Machine-learning estimates, not calculations

| Formula | Method | Remark | W_sep [J/m2] |
|---|---|---|---|
| tetragonal TiH2(101)/cubic AlP(110) interface | surrogate r²SCAN+rVV10 | this method failed a lab check: work of separation | 1.22 |
| orthorhombic CoAsS(010)/monoclinic Al2O3(100) interface | surrogate r²SCAN+rVV10 | - | 0.43 |